{"formula": "sodium orthoplumbate", "sg": "P-1", "xc": "ML-r2SCAN meta-GGA", "remark": "without LO-TO splitting", "highest zone-center phonon [cm⁻¹]": 584}
{"formula": "In0.75Al0.0625Ga0.1875As0.6875P0.3125/GaAs0.0625Sb0.9375 interface, coherently strained to (001)-oriented Al0.625Ga0.375As0.4375Sb0.5625", "xc": "ML-HSE06 with spin–orbit coupling", "remark": "this method failed a lab check", "electron barrier from the first layer into the second [eV]": 0.7}
{"formula": "lanthanum scandate/Sr0.5Pb0.5SnO3 interface, coherently strained to (001)-oriented CaZrO3", "xc": "an ML model of a dielectric-dependent hybrid with spin–orbit coupling", "remark": "this method failed a lab check", "hole barrier from the first layer into the second [eV]": -0.4}
{"formula": "In0.9375Ga0.0625As0.9375Sb0.0625/In0.5Ga0.5As on AlAs0.375Sb0.625(001)", "xc": "ML-HSE06 with spin–orbit coupling", "remark": "this method failed a lab check", "electron barrier from the first layer into the second [eV]": 0.1}
{"formula": "AcThTaCN2", "sg": "P4/mmm", "case": "(110) facet", "xc": "an ML model of the study of adsorption in HSE06+D4 (starting from r2SCAN's structures)", "adsorption energy of N by HSE06+D4 [eV]": -1.9}
{"formula": "manganese copper nickel nitride (Mn3Cu2Ni7N3)", "sg": "C2/m", "xc": "ML-r2SCAN+rVV10", "formation energy [eV per atom]": -0.2}
{"formula": "Mo3Ga contact on 4H-SiC(0001)", "xc": "ML-r2SCAN with HSE06 band edges", "remark": "this method failed a lab check", "electron barrier [eV]": 1.1}
{"formula": "tantalum(111)/single-layer WSi2N4 contact", "xc": "ML-r2SCAN+rVV10", "unrelaxed work of separation [J/m²]": 0.5}
{"formula": "amorphous germanium-arsenic-antimony-selenium (9 at.% Ge, 27 at.% As, 16 at.% Sb and 48 at.% Se)", "xc": "ML-r2SCAN+D3", "remark": "a learned potential made the glass", "formation energy [eV/atom]": -0.1}
{"formula": "intermetallic SrCu3Al2", "sg": "Pnma", "xc": "ML-r2SCAN meta-GGA", "plasma frequency [eV]": 3.4}
{"formula": "intermetallic Mg2NiPd", "sg": "Fm-3m", "case": "(110) facet", "xc": "ML-r2SCAN meta-GGA", "surface energy [J/m²]": 1.2}
{"formula": "palladium zinc arsenide (Pd5ZnAs)", "sg": "I4/mcm", "xc": "ML-r2SCAN meta-GGA", "plasma frequency [eV]": 4.5}
{"formula": "Fm-3m Na2S(111) on Pnma YAlO3(110)", "xc": "ML-r2SCAN+rVV10 with HSE06 band edges", "valence offset (film less substrate) [eV]": 1.9}
{"formula": "In0.5Ga0.5As/In0.25Al0.6875Ga0.0625As0.5625Sb0.4375 interface, coherently strained to (001)-oriented In0.375Al0.625As", "xc": "ML-HSE06 with spin–orbit coupling", "remark": "this method failed a lab check", "electron barrier from the first layer into the second [eV]": 0.9}
{"formula": "La3HoZn2B6Ru6", "sg": "P-6m2", "case": "neutral Ru vacancy, under ruthenium-rich conditions", "xc": "ML-r2SCAN meta-GGA", "formation energy [eV]": 2.1}
{"formula": "a-Sn27.4Ga5.1Te1.7O65.8", "xc": "ML-r2SCAN+rVV10", "remark": "a learned potential made the glass", "density [g/cm³]": 6.4}
{"formula": "amorphous Si48Al46P6 oxide", "xc": "ML-r2SCAN+rVV10", "remark": "a learned potential made the glass", "density [g/cm³]": 2.5}
{"formula": "AuGa contact on aluminum arsenide (110)", "xc": "ML-r2SCAN meta-GGA", "interface energy [J/m²]": 0.8}
{"formula": "scandium magnesium nitride (Sc2Mg12N3)", "sg": "P4332", "xc": "ML-r2SCAN meta-GGA", "bulk modulus [GPa]": 61}
{"formula": "HoZnCrSn2Ir2", "sg": "Amm2", "xc": "ML-r2SCAN meta-GGA", "bulk modulus [GPa]": 130}
{"formula": "indium gallium oxide (In3GaO6)", "sg": "R-3", "case": "H in an interstitial position", "xc": "an ML model of the study of a defect (r2SCAN, against HSE06's band edges)", "remark": "further charges may be stable", "defect's formation energy in mid-gap, under the growth that favours it [eV]": -0.3}
{"formula": "Na2Se3", "sg": "Cmc21", "case": "(110) surface, from the bulk band edges", "xc": "ML-HSE06 hybrid DFT", "ionization energy [eV]": 5.2}
{"formula": "CrMgZn2N2", "sg": "P-3m1", "xc": "ML-r2SCAN meta-GGA", "shear modulus [GPa]": 62}
{"formula": "Sr6Hf3Te4Se8", "sg": "Pbca", "xc": "ML-r2SCAN+rVV10", "formation energy [eV per atom]": -1.9}
{"formula": "yttrium scandium silver nitride (YSc2AgN)", "sg": "P4/mmm", "xc": "ML-DFT (PBEsol)", "phonon-limited resistivity at 300 K [μΩ cm]": 47}
{"formula": "Cd0.6875Mg0.3125S0.4375Se0.5625/CdS0.5625Se0.4375 interface, coherently strained to (001)-oriented In0.25Ga0.75As", "xc": "ML-HSE06 with spin–orbit coupling", "remark": "this method failed a lab check", "electron barrier from the first layer into the second [eV]": -0.4}
{"formula": "TbTaO4", "sg": "C2/c", "case": "Ta on Tb's site, in the growth that favours it most", "xc": "ML-r2SCAN with HSE06 band edges", "remark": "further charges may be stable", "formation energy with Fermi level in mid gap [eV]": -1.0}
{"formula": "scandium calcium oxide (Sc4Ca4O3)", "sg": "F-43m", "case": "(111) facet", "xc": "ML-r2SCAN+rVV10", "surface energy [J/m²]": 0.8}
{"formula": "SiO2/HfO2 (amorphous, oxide dipole layer with P/Eu = 75/25)", "xc": "ML-r2SCAN meta-GGA", "remark": "a learned potential made the glass; this method failed a lab check; the HfO2 is largely crystalline", "threshold shift [V]": -0.47}
{"formula": "AlB2-type yttrium disilicide (11-20)/orthorhombic molybdenum trioxide (100) interface", "xc": "ML-r2SCAN+rVV10 with HSE06 band edges", "remark": "this method failed a lab check", "electron barrier [eV]": 0.2}
{"formula": "Ti20ZnNi3Bi8", "sg": "I4/mcm", "xc": "ML-r2SCAN meta-GGA", "plasma frequency [eV]": 1.5}
{"formula": "yttrium sulfide fluoride", "sg": "Amm2", "xc": "ML-r2SCAN meta-GGA", "electronic permittivity by r2SCAN": 4.8}